# Approximate values from a learned model for real and hypothetical materials

Formula & Space group & Functional & Result \\
\hline
SnAlAgSe$_{4}$ & Imma & ML-DFT (r2SCAN) & m$_{h}$* 0.64 m₀ \\
Fe$_{47}$Si$_{18}$GeB$_{7}$ & P2/m & ML-PBEsol+SOC & electron-phonon resistivity at 300 K 92 μΩ-cm \\